(01-11) HfGa<sub>10</sub>Fe<sub>13</sub>RuRh surface (P-3m1); ML-RPBE; adsorption energy of atomic chlorine at the GGA-RPBE level -1.50 eV
Zr3As (P42/n), (110) surface; an ML model of the study of adsorption in HSE06+D4 (starting from r²SCAN's structures); adsorption energy of sulfur from HSE06 with the D4 dispersion correction -3.42 eV
(10-10) Rh<sub>2</sub>TiTe surface (P-6m2); an ML model of the study of adsorption in HSE06+D4 (starting from r²SCAN's structures); adsorption energy of sulfur from HSE06 with the D4 dispersion correction -2.16 eV
CaSi<sub>2</sub> (calcium disilicide) (P6<sub>4</sub>22), (0001) surface plane; ML-BEEF-vdW, on RPBE's structures; CO adsorption energy (BEEF-vdW) -0.78 eV
(010) Ta<sub>6</sub>W<sub>5</sub>Rh surface (Immm); ML-r²SCAN; E<sub>ad</sub> of Cl using r²SCAN -2.44 eV
(10-1) LiLaSn surface (P2<sub>1</sub>/m); ML-r²SCAN; E<sub>ad</sub> of H using r²SCAN -0.36 eV
(010) SrZnGa<sub>2</sub>S<sub>5</sub> surface (Pca2<sub>1</sub>); an ML model of the study of adsorption in HSE06+D4 (starting from r²SCAN+rVV10's structures); adsorption energy E<sub>ads</sub> of CO calculated using HSE06 with the D4 dispersion correction -0.45 eV
(114) Sc<sub>5</sub>Co<sub>2</sub>Ir surface (I4/mcm); ML-r²SCAN; E<sub>ad</sub> of H using r²SCAN -1.07 eV
(111) La<sub>4</sub>Y<sub>3</sub>ErCr<sub>4</sub>S<sub>6</sub>O<sub>18</sub> surface (P1); an ML model of the study of adsorption in HSE06+D4 (starting from r²SCAN+rVV10's structures); adsorption energy of oxygen from HSE06 with the D4 dispersion correction 0.90 eV
(0001) Au<sub>12</sub>HgSn<sub>6</sub> surface (R-3); ML-RPBE; adsorption energy of atomic oxygen at the GGA-RPBE level 1.63 eV
CaMgPt2As2 (Pmc21), (100) surface; ML-r²SCAN; r2SCAN-calculated adsorption energy E<sub>ads</sub> for NH<sub>3</sub> -0.99 eV
CuMgAs2O7 (P21/c), (10-2) surface; an ML model of the study of adsorption in HSE06+D4 (starting from r²SCAN's structures); adsorption energy of hydrogen from HSE06 with the D4 dispersion correction -0.79 eV
(211) brownmillerite-type Sr<sub>2</sub>Fe<sub>2</sub>O<sub>5</sub> surface (Ima2); ML-r²SCAN; E<sub>ad</sub> of C using r²SCAN 3.32 eV
Ti2Se3 (C2/c), (11-1) surface; an ML model of the study of adsorption in HSE06+D4 (starting from r²SCAN+rVV10's structures); adsorption energy E<sub>ads</sub> of CO calculated using HSE06 with the D4 dispersion correction -0.77 eV
(103) Ir<sub>2</sub>MgB<sub>2</sub> surface (I4/mmm); an ML model of the study of adsorption in HSE06 (starting from r²SCAN's structures); ΔE_S* (HSE06) -1.73 eV
RuZrO4 (I41md), (116) surface; ML-r²SCAN; E<sub>ad</sub> of F using r²SCAN -0.74 eV